Estimates for ideal, clean interfaces

{"compound": "Im-3m V(100) on C2/m TiO(201)", "method": "surrogate r2SCAN+rVV10", "work of separation [J/m^2]": 3.6}
{"compound": "hexagonal MoP(0001) grown on cubic Rb2O(111)", "method": "surrogate r2SCAN+rVV10", "remark": "this method failed a lab check: work of separation", "work of separation [J/m^2]": 0.9}
{"compound": "TiAl(101) on CaWO4(001) (scheelite structure)", "method": "surrogate r2SCAN+rVV10", "remark": "this method failed a lab check: a work of adhesion's change between two substrates", "work of separation [J/m^2]": 1.4}
{"compound": "P42/nmc HfO2(001) on I4/mmm OsAl2(001)", "method": "surrogate r2SCAN+rVV10", "work of separation [J/m^2]": 1.9}